Properties predicted by machine learning for possibly hypothetical materials (not calculations).

Within ML-r2SCAN+rVV10, MoBrCl3 (C2/m) is found to have a shear modulus of 8.8 GPa.